Estimated by a model fitted to DFT

With surrogate r2SCAN+rVV10, we obtain for the Hf3Te2(001) (I4/mmm)/Sb2Te(0001) (P-3m1) interface a work of interfacial separation of 0.3 J/m^2. Calculations on the W(110) (Im-3m)/ErAs(100) (Fm-3m) interface with surrogate r2SCAN+rVV10 yield a work of interfacial separation of 2.6 J/m^2. Calculations on the Bi4Se3(0001) (R-3m)/Zr3AlN(001) (Cmcm) interface with surrogate r2SCAN+rVV10 yield a work of interfacial separation of 2.4 J/m^2. Calculations on Cmcm CaTi2O4(010) on P42/mnm ZnF2(110) with surrogate r2SCAN+rVV10 (remark: this method failed a lab check: work of separation) yield a work of interfacial separation of 1.5 J/m^2.